Rough figures, taken from calculations and perturbed at random

crystal, symmetry, system, functional, remark, result
monoclinic ZrO2, -, Mg_Zr-F_i complex, approximate HSE06, Mg_Zr–F_i(-1) can rearrange into a lower defect; Mg_Zr–F_i can rearrange into a lower defect; the host may rearrange around F_i(0); F_i can rearrange into a lower defect, E_B (neutral) 0.35 eV
wurtzite GaN, P63mc, Cd on Ga's site next to F on N's site, approximate HSE06, -, binding energy of the -1 complex 0.36 eV